Machine-learning estimates for possibly hypothetical materials

When SnGaSeN (R3) is calculated with ML-r²SCAN+rVV10, the density-of-states mass m_d* for holes is 1.36 m_e.